These calculated values have been blurred a little, so none is exact.

The approximate r2SCAN+rVV10 with HSE06 band edges prediction for the CBO (La2O3 relative to Ta3N5) of trigonal La2O3 (0001) on Ta3N5 (001) is 1.94 eV.
The value we adopt for the approximate r2SCAN+rVV10 with HSE06 band edges CBO (LaInO3 relative to InGaO3) of Pnma LaInO3(110) on P63/mmc InGaO3(0001) is 1.31 eV.
This section concerns WS2 (0001) on Ba2PCl (0001), whose CBO (WS2 relative to Ba2PCl) in approximate r2SCAN+rVV10 with HSE06 band edges is about -0.9 eV.
With approximate r2SCAN+rVV10 with HSE06 band edges, the CBO (GeTe relative to TiS2) for cubic GeTe (100) on TiS2 (0001) is about -0.02 eV.
The predicted CBO (BaH2 relative to Ba3As2O8) for BaH2 (011) on Ba3As2O8 (01-15), using approximate r2SCAN+rVV10 with HSE06 band edges, is 0.14 eV.
The approximate r2SCAN+rVV10 with HSE06 band edges number for the CBO (GeTe relative to ZnTe) of cubic GeTe (110) on ZnTe (110) is about -0.9 eV.
Method: approximate r2SCAN+rVV10 with HSE06 band edges; property: CBO (AgInO2 relative to Ga2Te5); structure: R-3m AgInO2(01-12) on I4/m Ga2Te5(101); value: -1.00 eV.
